Surrogate-model predictions

compound  method  remark  work of separation [J/m²]
NdMg₂(111) [Fd3̄m] on a Na(111) [Im3̄m] substrate  ML-r²SCAN+rVV10  -  1.04
Al(100) [Fm3̄m] on a ZrIr₃(110) [Pm3̄m] substrate  ML-r²SCAN+rVV10  -  5.51
HgF₂(100) [Fm3̄m] on a V₂MoO₈(010) [Cmm2] substrate  ML-r²SCAN+rVV10  -  0.9
TbZn(110) [Pm3̄m] on an YbHg(100) [Pm3̄m] substrate  ML-r²SCAN+rVV10  -  2.06
NbN(101̄1) [P6̄m2] on a FeNi(101) [P4/mmm] substrate  ML-r²SCAN+rVV10  -  3.67
TiH₂(101) [I4/mmm] on a CuAu(110) [P4/mmm] substrate  ML-r²SCAN+rVV10  -  2.15
Fm-3m YH2(111) on P63mc BeO(11-20)  ML-r²SCAN+rVV10  this method failed a lab check: work of separation  0.9
Mo₃Ge(111) [Pm3̄n] on a LaMg₂(111) [Fd3̄m] substrate  ML-r²SCAN+rVV10  -  2.98
Pt₃Ge(101) [I4/mcm] on a ScPt₃(111) [Pm3̄m] substrate  ML-r²SCAN+rVV10  -  3.83
BaMoO₃(100) [Pm3̄m] on a BaS(100) [Fm3̄m] substrate  ML-r²SCAN+rVV10  this method failed a lab check: work of separation  0.95
SrSn₂As₂(0001) [R3̄m] on a Ni₂Ge(001) [Pnma] substrate  ML-r²SCAN+rVV10  -  1.83
CuZn(110)/Sc₂O₃(110) interface  ML-r²SCAN+rVV10  this method failed a lab check: a work of adhesion's change between two substrates  0.94
Ti₂GaN(0001) [P6₃/mmc] on a TaNi₂(110) [I4/mmm] substrate  ML-r²SCAN+rVV10  -  5.02
Im-3m V(110) on C2/m Hf2Te(100)  ML-r²SCAN+rVV10  -  2.81
Pd₃Sn(110) [Pm3̄m] on a TlInS₂(101̄2) [P6₃/mmc] substrate  ML-r²SCAN+rVV10  this method failed a lab check: work of separation  1.75
Fm-3m NiSi2(111) on I4/mmm TiAl3(001)  ML-r²SCAN+rVV10  -  2.97